Surrogate-model predictions

Q: What does ML-r²SCAN+rVV10 give for Ir₂Si (010) [Pnma] grown on LaPt₂ (100) [Fd3̄m]?
A: The work of separation is 3.28 J/m².

Task: estimate the ML-r²SCAN+rVV10 result for P63/mmc Be(0001) on F-43m LiZnP(110) (remark: this method failed a lab check: work of separation).
Answer: work of separation 1.36 J/m²

Q: What does ML-r²SCAN+rVV10 give for In (101) [I4/mmm] grown on Ag (110) [Fm3̄m]?
A: The work of separation is 1.69 J/m².

Q: What does ML-r²SCAN+rVV10 give for Pd (110) [Fm3̄m] grown on Ba₃SnO (110) [Pm3̄m]?
A: The work of separation is 2.62 J/m².

Q: What does ML-r²SCAN+rVV10 give for I4/mcm Ta2B(101) on P-3m1 Ti2O(0001)?
A: The work of separation is 4.67 J/m².

Q: What does ML-r²SCAN+rVV10 give for CaS (100) [Fm3̄m] grown on Gd₃BiO₃ (201̄) [C2/m]?
A: The work of separation is 0.76 J/m².

Q: What does ML-r²SCAN+rVV10 give for CaS (100) [Fm3̄m] grown on CoAsS (010) [Pca2₁]?
A: The work of separation is 0.74 J/m².

Task: estimate the ML-r²SCAN+rVV10 result for Al (111) [Fm3̄m] grown on Ga₄GeO₈ (001) [C2/m] (remark: this method failed a lab check: work of separation).
Answer: work of separation 1.9 J/m²

Task: estimate the ML-r²SCAN+rVV10 result for Cr (110) bonded to Ta₂B (101) (remark: this method has passed no lab check, and failed one on pairs that react).
Answer: work of separation 4.33 J/m²

Task: estimate the ML-r²SCAN+rVV10 result for Ti₈C₅ (011̄2) [R3̄m] grown on ScAl₃ (100) [Pm3̄m].
Answer: work of separation 2.44 J/m²

Task: estimate the ML-r²SCAN+rVV10 result for Sr (101̄0) [P6₃/mmc] grown on MoSi₂ (001) [I4/mmm].
Answer: work of separation 2.2 J/m²

Task: estimate the ML-r²SCAN+rVV10 result for Pna21 ZnCl2(110) on C2/m As2Te3(100).
Answer: work of separation 0.32 J/m²